a-Ge–Sb–Se–S (17 at.% Ge, 8 at.% Sb, 51 at.% Se and 24 at.% S) by an ML model of a learned potential => density 3.8 g/cm³
a-Si-Sr-O-N (cation ratio Si:Sr = 69:31, N/(N+O) = 0.36) by an ML model of a learned potential => density 3.3 g/cm³
amorphous Y50As38Ca12 oxynitride with 17% N by an ML model of a learned potential => density 4.6 g/cm³
a-Si-Mg-Sc-O-N (cation ratio Si:Mg:Sc = 77:20:3, N/(N+O) = 0.29) by an ML model of a learned potential => density 2.7 g/cm³